Approximate values: calculated results with some random noise added.

The approximate r²SCAN+rVV10 with HSE06 band edges prediction for the CBM of ScOBr relative to PtSTe of monolayer ScOBr stacked on monolayer PtSTe is about 0.4 eV.
The predicted CBM of Mo₀.₇₅W₀.₂₅Te₂ relative to ZrSeS for monolayer MoₓW₁₋ₓTe₂ (x = 0.75) stacked on monolayer ZrSeS (remark: unreliable, as it has next to no gap), using approximate r²SCAN+rVV10 with HSE06 band edges, is about 1.27 eV.
In the approximate r²SCAN+rVV10 with HSE06 band edges description of CaFI on HfS2, the CBM of CaFI relative to HfS₂ is 3.41 eV.
The approximate r²SCAN+rVV10 with HSE06 band edges value of the CBM of MoTeSe relative to WSe₂ for MoTeSe on WSe2 is about -0.43 eV.
In the case of WSeS on Sb2Te3, the CBM of WSeS relative to Sb₂Te₃ from approximate r²SCAN+rVV10 with HSE06 band edges is 0.79 eV.
The approximate r²SCAN+rVV10 with HSE06 band edges result for the CBM of SnS₂ relative to MoO₃ of SnS2 on MoO3 is 1.40 eV.
What does approximate r²SCAN+rVV10 with HSE06 band edges give for the CBM of BiOCl relative to CdPSe₃ of monolayer BiOCl stacked on monolayer CdPSe₃? -0.70 eV.
For monolayer HgI₂ stacked on monolayer GaS, approximate r²SCAN+rVV10 with HSE06 band edges gives the CBM of HgI₂ relative to GaS as about 0.1 eV.
For monolayer PtTeS stacked on monolayer GaS, the CBM of PtTeS relative to GaS expected from approximate r²SCAN+rVV10 with HSE06 band edges is about -1.46 eV.
For the CBM of ScOBr relative to WSi₂N₄ for monolayer ScOBr stacked on monolayer WSi₂N₄, the approximate r²SCAN+rVV10 with HSE06 band edges value is about 0.03 eV.
The predicted CBM of PtSeS relative to Mo₀.₇₅W₀.₂₅S₂ for monolayer PtSeS stacked on monolayer MoₓW₁₋ₓS₂ (x = 0.75), using approximate r²SCAN+rVV10 with HSE06 band edges, is -0.8 eV.
The table lists the approximate r²SCAN+rVV10 with HSE06 band edges CBM of BiITe relative to MoSe₂ for monolayer BiITe stacked on monolayer MoSe₂ as -1.21 eV.
